We used a machine-learned model to estimate what the named method would give for every value below; these are not calculations or measurements. Some random noise has been added.

For one oxygen atom adsorbed on the sheet immediately neighbouring a single rhenium atom replacing Mo in monolayer MoS2, the surrogate HSE06 pair dissociation energy (energy needed to split the neutral pair into isolated neutral defects) is about 1.11 eV.
For a Li interstitial next to S replacing O in MgO, surrogate HSE06 gives the pairing energy for neutral defects (energy released on pairing) as 0.74 eV.
When the complex formed by a substitutional W dopant and interstitial Pt in Si-I is treated with surrogate HSE06, the binding energy (positive if they attract) (between neutral defects) is 1.71 eV.
The relaxed work of separation (impurity left on the energetically preferred surface) for Rh(001)/B-terminated NbB2(0001) with 6.0 atoms/nm² of hydrogen between film and substrate (remark: this method has passed no lab check, and failed one on pairs that react), according to surrogate r²SCAN+rVV10, is 4.3 J m⁻².
The predicted association energy (neutral defects, positive = bound) for S-site P adjacent to S-site As in molybdenite (MoS2) (P6_3/mmc), using surrogate HSE06, is 0.52 eV.
For Au(111) bonded to W2C(111) with 3.1e14 atoms/cm² of chlorine in between (remark: this method has passed no lab check, and failed one on pairs that react), the surrogate r²SCAN+rVV10 impurity-modified work of separation is 1.3 J m⁻².
Surrogate HSE06 puts the total cluster binding energy for a complex of one vacancy and two Mg on adjoining lattice sites in diamond-cubic Ge (Fd-3m) (remark: all defects neutral) at 3.1 eV.
Density functional theory with surrogate r²SCAN+rVV10 puts the interfacial work of separation for the V(110)/Ti5Si3(10-10) boundary decorated with oxygen at an areal density of 11.9 nm^-2 (remark: this method has passed no lab check, and failed one on pairs that react) at 2.2 J m⁻².
Method: surrogate HSE06; property: binding energy (positive if they attract) (between neutral defects); structure: a N–W defect pair (N_i–W_Sr) in tetragonal TiSrO3; value: 5.4 eV.
Modelling an interface between Pd2Si (Fe2P type) and Ge(111) containing one phosphorus atom in place of a host Ge atom (remark: an idealized interface) with surrogate r²SCAN, one finds that the segregation energy is -1.0 eV.
Surrogate r²SCAN puts the interfacial work of separation for NiAl(110) deposited over 2.4e14 atoms/cm² of carbon on rock salt-structured TaN(110) (remark: not checked against measurements) at 3.05 J m⁻².
[surrogate HSE06] The E_bind for neutral defects (isolated defects minus complex) for the complex formed by an interstitial zinc atom and a lithium-for-silicon substitution (Zn_{i}–Li_{Si}) in zinc-blende Si0.5Ge0.5 (F-43m, an ordered alloy) is 4.1 eV.
For the complex binding energy (neutral pair from neutral constituents, energy released on pairing) for P on Te's site next to interstitial Fe in zinc-blende CdTe (F-43m), the surrogate HSE06 value is 1.74 eV.
Surrogate r²SCAN+rVV10 impurity-modified work of separation for an overlayer of Co(0001) on corundum-structured In2O3(01-12) with a sheet density of 1.3e15 boron atoms per cm² at the buried interface (remark: this method failed a lab check: a work of adhesion's change between two substrates): 2.4 J m⁻².
